Estimates, from a fitted model

For each compound: ML-estimated electronic dielectric constant; ML-estimated volume modulus [GPa]; ML-estimated band-gap energy [eV]; ML-estimated Debye temperature [kelvins]; ML-estimated highest phonon frequency [cm⁻¹]
HfNF | 4.9, 180, 3.33, 416, 710
Ba4Ti3O10 (I4/mmm) | 4.9, 120, 3.30, 409, 680
SrEu2CoO5 | 4.8, 130, 2.28, 356, 626
CuCl0.01I0.99 | 4.8, 37, 3.03, 165, 144
ZrBa2Se4 | 7.3, 52, 1.08, 216, 250
PtSnBr2O | 6.4, 28, 1.30, 152, 652
NiAl2Te4 | 9, 31, 0.86, 189, 360
Al0.87In0.13N | 4.4, 190, 4.71, 788, 802
Al0.97Ga0.03Br3 | 2.9, 7.7, 5.18, 113, 450
SbSe3Tl3 | 11, 19, 1.26, 107, 204
FeAs3 | 25, 120, 0.23, 407, 343
In0.75Ga0.25N | 6.4, 140, 1.29, 432, 652
cadmium monochloride | 4.2, 23, 3.54, 160, 232
CaBrN | 3.9, 32, 3.42, 242, 1290
Cu4V4HfS16 | 11, 45, 0.86, 294, 475
Al0.1Ga1.9O3 | 3.5, 190, 5.06, 565, 782
V4SnS8 | 13, 77, 0.24, 350, 426
Sb2SGe2Te4 | 32, 39, 0.65, 189, 231
Rb2NaTaS4 | 3.6, 17, 3.21, 160, 450
hexagonal AlBa3K3As4 (P63mc) | 6.6, 28, 1.22, 192, 322
Tl3TcF7 | 3.2, 30, 2.70, 157, 542
Ag2Co2MgB2F14 | 2.0, 51, 4.50, 316, 985
Na3AsCo2O6 | 2.9, 73, 2.64, 392, 818
K0.98Cs0.02CoF3 | 2.2, 79, 4.69, 436, 421
In4Ho3Y13O30 | 3.7, 150, 4.62, 439, 643
Ge4B2Te8Se | 11, 21, 1.09, 153, 692
hydrogen telluride | 4.3, 8, 3.23, 136, 2838
Sn2Na14S11 | 3.7, 27, 2.88, 287, 334
Gd2O4Zn | 4.0, 120, 4.64, 367, 642
NbSr7Si2N9 | 5.1, 90, 2.47, 380, 1014
Fe12Cu2Ba2O22 | 5.5, 150, 1.84, 467, 728
AlErCaO4 | 3.6, 160, 6.24, 565, 742